amorphous B56In44 oxide by ML-r²SCAN with HSE06's shift (remark: a learned potential made the glass; this method failed a lab check) → predicted Tauc gap energy ET 3.79 eV
amorphous Ag42Zn36Al22 oxide by ML-r²SCAN with HSE06's shift (remark: a learned potential made the glass; this method failed a lab check) → predicted Tauc gap energy ET 2.30 eV
amorphous Y34Te49Se17 by ML-r²SCAN with HSE06's shift (remark: a learned potential made the glass; this method failed a lab check) → predicted Tauc gap energy ET 1.60 eV
amorphous S56Y44 oxide by ML-r²SCAN with HSE06's shift (remark: a learned potential made the glass; this method failed a lab check) → predicted Tauc gap energy ET 6.54 eV
amorphous In52Te35Se13 by ML-r²SCAN with HSE06's shift (remark: a learned potential made the glass; this method failed a lab check) → predicted Tauc gap energy ET 0.58 eV
amorphous Sc60Al24Li10B6 oxide by ML-r²SCAN with HSE06's shift (remark: a learned potential made the glass; this method failed a lab check) → predicted Tauc gap energy ET 5.63 eV
amorphous Hf41Ti37Zr22 oxide by ML-r²SCAN with HSE06's shift (remark: a learned potential made the glass; this method failed a lab check) → predicted Tauc gap energy ET 4.29 eV
amorphous Si84Ti9B7 oxide by ML-r²SCAN with HSE06's shift (remark: a learned potential made the glass; this method failed a lab check) → predicted Tauc gap energy ET 5.26 eV
a-CaSiON (27.4 at.% Ca, 16.8 at.% Si, 45.8 at.% O and 10.1 at.% N) by ML-r²SCAN with HSE06's shift (remark: a learned potential made the glass; this method failed a lab check) → predicted Tauc gap energy ET 4.77 eV
amorphous Si15Ga13As7Te65 by ML-r²SCAN with HSE06's shift (remark: a learned potential made the glass; this method failed a lab check) → predicted Tauc gap energy ET 0.90 eV
amorphous Hf75La14Al11 oxynitride with 41% N by ML-r²SCAN with HSE06's shift (remark: a learned potential made the glass; this method failed a lab check) → predicted Tauc gap energy ET 3.48 eV
amorphous (SiO2)0.775(BaO)0.178(Al2O3)0.047 by ML-r²SCAN with HSE06's shift (remark: a learned potential made the glass; this method failed a lab check) → predicted Tauc gap energy ET 6.53 eV